Properties predicted by machine learning for real and hypothetical materials (not calculations).

With ML-r²SCAN, we obtain for a-In2O3–SnO2–ZnO–WO3 (37 mol% In2O3, 28.8 mol% SnO2, 21.9 mol% ZnO, 12.3 mol% WO3) (remark: a learned potential made the glass) a static dielectric constant of 16.